Predictions of a model fitted to DFT for real and hypothetical materials:

[ML-r2SCAN meta-GGA] Li2O3S in P21/c, #14: strongest infrared line wavenumber = 918 cm⁻¹
[ML-r2SCAN meta-GGA] Ge4Ir2TiZr in P4mm, #99: elastic stiffness C44 = 73.0 GPa